Formula & Space group & Theory & Remark & Result \\
\hline
a-MgSiON (29.3 at.% Mg, 15.8 at.% Si, 43.4 at.% O and 11.5 at.% N) & - & an ML model of a learned potential & - & density 2.8 g/cm³ \\
Ba2Sr2AsP & F222 & ML-r²SCAN & without LO-TO splitting & top optical phonon 193 cm-1 \\
a-Te-In-Ag (33 at.% In and 10 at.% Ag, balance Te) & - & ML-r2SCAN with HSE06's shift & a learned potential made the glass; this method failed a lab check & estimated Tauc gap 0.8 eV \\
amorphous zinc silicon tungsten oxide (Si/(Zn+Si+W) = 0.32, W/(Zn+Si+W) = 0.06) & - & ML-r²SCAN & a learned potential made the glass & static dielectric constant 9 \\
monoclinic Mn$_3$Cu$_3$Hg$_3$F$_{20}$ & C2, #5 & ML-r2SCAN+U & without LO-TO splitting & top optical phonon 580 cm-1 \\
P6/mmm LaZn5(10-10) on C2/c Nb2O5(100) & - & ML-r2SCAN+rVV10 with HSE06 band edges & this method failed a lab check & electron barrier 0.2 eV \\
cubic strontium fluoride (111)/orthorhombic phosphorus (010) interface & - & ML-r2SCAN+rVV10 & this method failed a lab check & work of separation 0.3 J/m² \\
amorphous strontium silicon oxide (Si/(Sr+Si) = 0.44) & - & an ML model of a learned potential & - & density 3.7 g/cm³ \\
amorphous aluminum silicon boron potassium oxide (Si/(Al+Si+B+K) = 0.18, B/(Al+Si+B+K) = 0.13, K/(Al+Si+B+K) = 0.06) & - & ML-r2SCAN+rVV10 & a learned potential made the glass & formation energy -3.0 eV/atom \\
LiHf6Zr10O29N & P1 & ML-r2SCAN+rVV10 & - & hole mass 8 m_e \\
amorphous hafnium oxide with a crystalline Ta$_3$NbN$_4$ overlayer & - & ML-r²SCAN & a learned potential made the glass; this method failed a lab check & effective work function 4.6 eV \\
triclinic TiIn$_{12}$ & P1, #1 & ML-r²SCAN & - & bulk modulus 47 GPa \\